Surrogate-model predictions

| Formula | Symmetry | System | Theory | Remark | Result |
|---|---|---|---|---|---|
| silicon (Si) | #227 | migration of the Ni interstitial, diamond-cubic, +1 charge state | ML-predicted r²SCAN | - | migration barrier 0.19 eV |
| 2H-tungsten disulfide | #194 | Hf_W–Zn_W pair | ML-HSE06 | shallow levels aren't counted | (2-/3-) thermodynamic transition level above the valence band edge 1.23 eV |
| rutile TiO2 | P42/mnm | O on Ti's site next to Sc on Ti's site | surrogate HSE06 | shallow levels aren't counted | (+/0) thermodynamic transition level below the conduction band edge 2.48 eV |
| aluminum arsenide (AlAs) | #216 | migration of the Si interstitial, zinc-blende, +1 charge state | estimated r²SCAN | - | migration barrier 1.12 eV |
| α-aluminum oxide | - | Cl_i–Na_i pair | ML-predicted HSE06 | shallow levels aren't counted | (0/2-) thermodynamic transition level above the valence band edge 7.87 eV |
| 2H-WSe2 | P63/mmc | Mo on W's site next to interstitial Mn | ML-HSE06 | shallow levels aren't counted | (2+/+) thermodynamic transition level above the valence band edge 0.82 eV |
| magnesium oxide (MgO) | #225 | B_Mg–N_i pair | ML-HSE06 | - | pair binding energy (positive = bound) for EF at the CBM 2.38 eV |
| wurtzite ZnO | P63mc | I on O's site next to Se on O's site | ML-estimated HSE06 | shallow levels aren't counted | (2+/+) thermodynamic transition level above the valence band edge 0.27 eV |
| cadmium telluride (CdTe) | #216 | migration of the Cu interstitial, zinc-blende, +2 charge state | surrogate r²SCAN | - | migration barrier 0.45 eV |
| wurtzite aluminum nitride | - | Re_Al–Be_i pair | ML-predicted HSE06 | - | pair binding energy (positive = bound) for EF at the VBM -2.64 eV |
| 4H-silicon carbide | - | Be_Si–Sb_C pair | ML-predicted HSE06 | shallow levels aren't counted | (+/0) thermodynamic transition level above the valence band edge 0.65 eV |
| baddeleyite (zirconium dioxide) | - | Cu_i–Fe_i pair | ML-estimated HSE06 | shallow levels aren't counted | (+/-) thermodynamic transition level above the valence band edge 4.57 eV |
| zirconium nitride (ZrN) | #225 | V_Zr-mediated Ge_Zr diffusion, rock-salt | ML-estimated r²SCAN | - | migration barrier 3.08 eV |
| ferroelectric orthorhombic hafnia | - | Se_O–V_Hf pair | surrogate HSE06 | shallow levels aren't counted | (0/2-) thermodynamic transition level above the valence band edge 2.5 eV |
| aluminum (Al) | #225 | V_Al-mediated Ca_Al diffusion, fcc | ML-r²SCAN | - | migration barrier 1.24 eV |
| bixbyite indium(III) oxide | - | B_In–Li_i pair | estimated HSE06 | shallow levels aren't counted | (2+/+) thermodynamic transition level above the valence band edge 0.39 eV |